interface of Si$_{0.125}$Ge$_{0.75}$Sn$_{0.125}$ with silicon, pseudomorphic on Ge(110); ML-HSE06 with spin–orbit coupling (remark: this method failed a lab check); VBO (Si$_{0.125}$Ge$_{0.75}$Sn$_{0.125}$ − Si) 0.7 eV
Au$_{2}$Zn$_{2}$Al in Pmmn; ML-r2SCAN; formation energy -0.3 eV per atom
TaAu2Ir in I4/mmm; ML-r2SCAN; shear modulus G 60 GPa
RhSb contact to gallium arsenide (001); ML-r2SCAN; specific interfacial energy 0.9 J/m^2
Sn$_{5}$Ge$_{4}$ in P$\bar{3}$m1, (12$\bar{3}$2) slab; ML-r2SCAN; E$_{surf}$ 0.8 J/m^2
melt-quenched amorphous silicon-selenium (23 at.% Si and 77 at.% Se); ML-r2SCAN+D3 (remark: a learned potential made the glass); predicted band gap excluding tail states 2.0 eV
YPd3Au2 in P6/mmm; ML-r2SCAN, quasi-harmonic to first order; direction-averaged linear expansion coefficient α$_{L}$(300 K) computed with the r2SCAN functional 13 ×10⁻⁶ K⁻¹
Sr5Ga2Bi6 in Pbam; ML-r2SCAN+rVV10; predicted bandgap 0.0 eV